Estimates, from a fitted model

For each compound: ML-estimated band gap energy [eV]; ML-estimated hardness H [GPa]
AsOsSe is 0.99, 9.3
Cu3Dy6Mg5O22P2 is 2.81, 9.6
GeSe0.29S0.71 is 1.45, 1.38
InK3Ta2Te11 is 0.97, 1.24
CrFeO6Pr2 is 1.86, 10.5
Cu7ISe5Te is 1.03, 1.57
In2CoBi6Se13 is 0.62, 1.32
NbO5Rb5 is 3.52, 1.82
Al0.0184Ga0.5966Cu0.645Ge0.38S2 is 2.33, 4.56
HfIr0.01Ge0.99O4 is 5.52, 12.9
KAgZrS3 (space group Cmcm) is 1.84, 1.70
AsMgNdO is 1.99, 6.3
Ga4In2O9 is 3.86, 10.8
Zn2GeSiP4 is 2.02, 11.4
Cu8Si0.95Ge0.05Se6 is 1.32, 2.25
GeSe5Tm2 is 1.37, 3.06
Cu0.69Ni0.06Ag0.2InSe2 is 1.10, 2.08
As2La4S10Zn is 2.26, 2.84
Er6Mn4P2Pt3O24 is 2.16, 8.8
CuGd2O5Sr is 2.27, 7.6
Fe2.95Nd0.05O4 is 1.03, 7.7
Lu0.62Tb0.38VO4 is 3.58, 7.1
Ca2GeB0.6As1.4O7 is 4.52, 5.3
WSe1.9O0.1 is 1.56, 4.35
Rb2SnI3.56Br2.44 (space group Fm-3m) is 1.64, 0.64
Rb1.96Na0.04PtI6 is 1.30, 0.70
Na0.5GePb1.75Se0.08S3.92 is 2.03, 1.33
B6F2Li8N2O9 is 6.38, 4.29
AgAsO7Te2 is 3.43, 3.52
GaAs0.86P0.14 is 1.57, 6.9
RbEuBr3 is 2.96, 0.56
BaCo0.8Fe0.2O3 (space group Pm-3m) is 0.78, 7.1